Neural-network predictions (not calculations).

[ML-r²SCAN with HSE06 band edges] O15 Pd5 Sr6 (C2), N replacing O (remark: further charges may be stable): transition level below conduction band (0/-1) = 1.33 eV
[ML-HSE06 hybrid DFT] F4 Mg1 Sr1 (Cmc21), Co replacing Mg (remark: further charges may be stable): transition level below conduction band (0/-1) = 2.04 eV
[ML-r²SCAN with HSE06 band edges] Ag2(OH)I (Pnma), I vacancy (remark: further charges may be stable): transition level below conduction band (0/-1) = 0.29 eV
[ML-r²SCAN with HSE06 band edges] Ge1 O6 S2 (P21/c), N replacing O (remark: further charges may be stable): transition level below conduction band (0/-1) = 2.20 eV
[ML-r²SCAN with HSE06 band edges] As2 Ir1 Rh1 Ti2 (Pm), O replacing As (remark: further charges may be stable): transition level below conduction band (0/-1) = 1.05 eV
[ML-HSE06 hybrid DFT] Ca2 O8 Se3 (P-1), Cl replacing O (remark: further charges may be stable): transition level below conduction band (0/-1) = 2.00 eV
[ML-DD-RSH-CAM] Ge3 S8 Se3 W4 (P3), vacancy on the Se sublattice (remark: further charges may be stable): transition level below conduction band (0/-1) = 0.30 eV
[ML-r²SCAN with HSE06 band edges] chalcopyrite MgGeP2, P self-interstitial (remark: further charges may be stable): transition level below conduction band (0/-1) = 0.90 eV